Surrogate-model predictions

- Pt2Si(112) (I4/mmm) deposited on Th(100) (Fm-3m): ML-estimated r2SCAN+rVV10 ideal work of separation 3.7 J m-2
- NbAu2(11-20) (P6/mmm) deposited on NbN(10-10) (P-6m2): ML-estimated r2SCAN+rVV10 ideal work of separation 2.6 J m-2
- TmIn3(111) (Pm-3m) deposited on Si(111) (Fd-3m): ML-estimated r2SCAN+rVV10 (remark: this method failed a lab check: work of separation) ideal work of separation 2.3 J m-2
- R-3m HgIn(01-12) on R3m KBrO3(11-20): ML-estimated r2SCAN+rVV10 (remark: this method failed a lab check: work of separation) ideal work of separation 0.5 J m-2
- YZn(110) (Pm-3m) deposited on FeAl3Si2(001) (Pbcn): ML-estimated r2SCAN+rVV10 ideal work of separation 3.1 J m-2
- Hf2Ge(112) (I4/mcm) deposited on Nd(0001) (P6_3/mmc): ML-estimated r2SCAN+rVV10 ideal work of separation 2.6 J m-2
- AlGaAs2(112) (P-4m2) [zincblende (110)] deposited on SrZrO3(001) (Pnma): ML-estimated r2SCAN+rVV10 ideal work of separation 1.6 J m-2
- I4/mmm MoSi2(101) on P4/mbm Hf3Ge2(110): ML-estimated r2SCAN+rVV10 ideal work of separation 3.6 J m-2
- Pnma IrGe(001) on P63/mmc BaNiO3(10-10): ML-estimated r2SCAN+rVV10 (remark: this method failed a lab check: work of separation) ideal work of separation 1.3 J m-2
- Li(110) in contact with Ti-terminated CaTiO3(010) (orthorhombic perovskite type): ML-estimated r2SCAN+rVV10 (remark: this method failed a lab check: a work of adhesion's change between two substrates) ideal work of separation 1.9 J m-2
- ZrPtGe(100) (Pnma) deposited on LaAlO3(10-14) (R-3c): ML-estimated r2SCAN+rVV10 (remark: this method failed a lab check: work of separation) ideal work of separation 2.1 J m-2
- Nb3Si(110) (P4_2/n) deposited on ZnTe(110) (F-43m): ML-estimated r2SCAN+rVV10 (remark: this method failed a lab check: work of separation) ideal work of separation 2.2 J m-2
- P213 RhSi(111) on P63/mmc MoSe2(0001): ML-estimated r2SCAN+rVV10 (remark: this method failed a lab check: work of separation) ideal work of separation 1.2 J m-2
- VB(010) (Cmcm) deposited on MgAg(110) (Pm-3m): ML-estimated r2SCAN+rVV10 ideal work of separation 2.7 J m-2
- NaO(10-10) (P-62m) deposited on NiTiO3(0001) (R-3): ML-estimated r2SCAN+rVV10 ideal work of separation 1.9 J m-2
- Sm(0001) (P6_3/mmc) deposited on Zr2InN(0001) (P6_3/mmc): ML-estimated r2SCAN+rVV10 ideal work of separation 2.8 J m-2
- MnSb(10-11) (P6_3/mmc) deposited on Ag2BaGeS4(100) (I-42m): ML-estimated r2SCAN+rVV10 (remark: this method failed a lab check: work of separation) ideal work of separation 1 J m-2
- CaZnF4(001) (I4_1/a) deposited on KPrO2(10-14) (R-3m): ML-estimated r2SCAN+rVV10 ideal work of separation 1 J m-2
- HfSe3(10-1) (P2_1/m) deposited on SrUO4(01-12) (R-3m): ML-estimated r2SCAN+rVV10 ideal work of separation 0.6 J m-2
- P63/mmc Mg(10-11) on P63mc BeO(10-10): ML-estimated r2SCAN+rVV10 (remark: this method failed a lab check: work of separation) ideal work of separation 0.6 J m-2
- Mo(110) (Im-3m) deposited on V3B2(100) (P4/mbm): ML-estimated r2SCAN+rVV10 ideal work of separation 5.7 J m-2
- As2Se3(010) (P2_1/c) deposited on UO3(110) (Pm-3m): ML-estimated r2SCAN+rVV10 ideal work of separation 0.4 J m-2
- Pt3Si(11-1) (C2/m) deposited on NaBiO3(0001) (R-3): ML-estimated r2SCAN+rVV10 (remark: this method failed a lab check: work of separation) ideal work of separation 2.1 J m-2
- IrO2(101) (P4_2/mnm) deposited on SrMg2N2(10-11) (P-3m1): ML-estimated r2SCAN+rVV10 (remark: this method failed a lab check: work of separation) ideal work of separation 2.5 J m-2
- CuCl(110) (F-43m) deposited on BiO2(100) (C2/c): ML-estimated r2SCAN+rVV10 ideal work of separation 0.3 J m-2
- Fd-3m YPt2(110) on P63/mmc Mg(0001): ML-estimated r2SCAN+rVV10 ideal work of separation 2.7 J m-2
- Cmcm ZrSi(010) on Fm-3m ScB12(111): ML-estimated r2SCAN+rVV10 ideal work of separation 4 J m-2
- Zr(0001) (P6_3/mmc) deposited on LaInO3(100) (Pnma): ML-estimated r2SCAN+rVV10 (remark: this method failed a lab check: work of separation) ideal work of separation 3.7 J m-2
- Sr3P2O8(01-12) (R-3m) deposited on CaPtO3(110) (Cmcm): ML-estimated r2SCAN+rVV10 ideal work of separation 1.6 J m-2
- TbZn(111) (Pm-3m) deposited on Pm(0001) (P6_3/mmc): ML-estimated r2SCAN+rVV10 ideal work of separation 2.3 J m-2
- Hf2Ge(101) (I4/mcm) deposited on RbCaF3(110) (Pm-3m): ML-estimated r2SCAN+rVV10 (remark: this method failed a lab check: work of separation) ideal work of separation 1 J m-2
- Fm-3m TiC(100) on I-42d AgGaSe2(101): ML-estimated r2SCAN+rVV10 (remark: this method failed a lab check: work of separation) ideal work of separation 0.9 J m-2